Estimated by a model fitted to DFT

α-quartz SiO2 (P3221), one Cd atom in place of a host Si atom as a nearest neighbour of C at a site normally held by Si
functional: ML-predicted HSE06
complex binding energy for total charge -2: 0.89 eV

diamond, Mg substituting for C in the first coordination shell of substitutional Bi on the C site
functional: surrogate HSE06
remark: shallow levels aren't counted
E_C − ε(+1/0): 2.31 eV

Si2N2O (Cmc21), substitutional Ca on the Si sublattice next to Mo replacing a Si atom
functional: ML-estimated HSE06
binding energy (positive if they attract) (Fermi level at the valence band's top): 0.31 eV

Si-I, complex of As replacing a Si atom and Mg substituting for Si
functional: estimated HSE06
remark: shallow levels aren't counted
+1/0 charge-state transition energy above the VBM: 0.16 eV